All results below come from a machine-learned surrogate that estimates what the named method would give; none is a calculation or measurement. Some random noise has been added.

The table lists the surrogate r2SCAN minimum segregation energy (interface minus semiconductor interior, at the most favourable site) for the S_i defect at the buried interface of Ti2AlN-covered Si(001) (remark: an idealized interface) as -1.9 eV.
When the Zn interstitial placed at the Pd-on-Si(110) interface (remark: an idealized interface) is treated with surrogate r2SCAN, the best-site segregation energy is -1.8 eV.
We report the surrogate r2SCAN bulk-to-interface segregation energy for substitutional Al on the Si site located at the Si(001)/ZrGe boundary (remark: an idealized interface) as -1.6 eV.
Surrogate r2SCAN puts the relaxed adhesion energy (work per area to split the interface, minimized over which surface keeps the impurity) for the W(110)/MgO(110) (rock salt structure) interface with 13.4 C atoms per square nanometre (remark: not checked against measurements) at about 0.7 J/m².
With exchange and correlation described by surrogate HSE06, the pair dissociation energy (energy needed to split the neutral pair into isolated neutral defects) for an extra Cl atom between lattice sites with one Si atom in place of a host Ge atom as its nearest neighbour in germanium is 0.2 eV.
In the surrogate HSE06 description of an interstitial N atom directly beside the F_i defect in zinc-blende InP, the neutral complex binding energy is 1.66 eV.
What does surrogate r2SCAN+rVV10 give for the relaxed work of separation (impurity left on the energetically preferred surface) of a layer of Bi(0001) on a substrate of Al-ended Nb2AlC(0001) (211 MAX structure) with Mn at 1.29 monolayer coverage sandwiched between them (remark: this method has passed no lab check, and failed one on pairs that react)? about 2.0 J/m².
Surrogate r2SCAN segregation energy (negative when the best interface site is more stable than a site inside the semiconductor) for a single Ti interstitial at an interface site in the Hf4CuSi4/Si(001) stack (remark: an idealized interface): about -2.5 eV.
With surrogate r2SCAN, the minimum segregation energy (interface minus semiconductor interior, at the most favourable site) for an interstitial Na atom at the plane of contact between Mo3Si and Si(110) (remark: an idealized interface) is -1.7 eV.
Based on surrogate r2SCAN+rVV10, the relaxed work of separation for W(110) deposited over 7.2 atoms/nm² of Mn on Ta-ended tungsten carbide-type TaN(0001) (remark: this method has passed no lab check, and failed one on pairs that react) is estimated at 4.64 J/m2.
With the surrogate r2SCAN functional, the relaxed interfacial work of separation for Co(0001) bonded to ZrO2(101) (tetragonal zirconia structure) with 13.2 atoms/nm² of S in between (remark: not checked against measurements) works out to about 0.02 J/m².
For the neutral-pair binding energy for Ru at a site normally held by Si directly beside one Sc atom in place of a host Si atom in Si (Fd-3m), the surrogate HSE06 value is 1.7 eV.
The pair dissociation energy (energy needed to split the neutral pair into isolated neutral defects) that surrogate HSE06 assigns to a pair of adjacent defects in zinc-blende GaSb comprising a vacant Sb site and the Si_Ga substitutional defect is about 1.4 eV.
For the interstitial-to-cluster binding energy of the Ga4V complex in Ge (Fd-3m) with the Nb interstitial attached (remark: all defects neutral), surrogate HSE06 yields about 2.5 eV.
We report the surrogate HSE06 neutral-pair binding energy (positive when the pair is more stable than its separate neutral parts) for a complex of Co on the Ge sublattice and N occupying one Si site at nearest-neighbour separation in SiGe as 1.8 eV.
